formula; space group; case; method; remark; result
GaAs0.5Sb0.5/In0.375Al0.625As on AlAs0.125P0.875(001); -; -; ML-HSE06+SOC; this method failed a lab check; valence band offset (GaAs0.5Sb0.5 relative to In0.375Al0.625As) 0.89 eV
Pd3B on diamond(111); -; -; ML-r2SCAN with HSE06 band edges; this method failed a lab check; electron injection barrier 4.24 eV
SrCuSe2S3; P-1; Cu migration by the vacancy mechanism, charge: 1, path: the easiest; ML-r2SCAN on a learned potential's paths; -; migration barrier Em 0.87 eV
ScAgCa2Se4; P2/m; -; ML-r2SCAN meta-GGA; -; shear modulus G 29.9 GPa
Sn4Mg7La3; C2/m; -; ML-r2SCAN meta-GGA; -; shear modulus G 34.8 GPa
In2LaRaBO7; R3m; native radium interstitial, in the growth that favours it most; ML-r2SCAN with HSE06 band edges; further charges may be stable; formation energy (EF = Eg/2) 5.02 eV
Ti3MnO6; P1; -; ML-r2SCAN+U; -; static dielectric constant ε0 23.6
Ta2HfGe6; C222; -; ML-r2SCAN meta-GGA; -; shear modulus G 115 GPa
amorphous Si41Se59; -; -; ML-r2SCAN+rVV10; a learned potential made the glass; material density 3.19 g/cm^3
melt-quenched amorphous Ta2O5–TiO2 (68.1 mol% Ta2O5, 31.9 mol% TiO2); -; -; ML-r2SCAN+rVV10; a learned potential made the glass; elastic modulus (E) 95 GPa
ReRuOsIr; Amm2; neutral Re vacancy, Re-rich; ML-r2SCAN meta-GGA; -; energy of formation 3.22 eV
Ga4PbO7; Pc; -; ML-r2SCAN+rVV10; -; mh* 4.8 mₑ
Co5Li2SiB2; P4/mbm; -; ML-r2SCAN meta-GGA; -; plasma energy ħω_p 3.13 eV
Mg3Pd4Sb; R-3m; (01-18) surface; ML-r2SCAN meta-GGA; -; E_surf 0.99 J/m²
junction between In0.25Ga0.75As0.3125Sb0.6875 and In0.8125Ga0.1875As0.6875P0.3125 on InP(001); -; -; ML-HSE06+SOC; this method failed a lab check; conduction band offset (In0.8125Ga0.1875As0.6875P0.3125 relative to In0.25Ga0.75As0.3125Sb0.6875) -0.45 eV
Rh12Ce; I4/mmm; -; ML-DFT (PBEsol); -; shear modulus G 102 GPa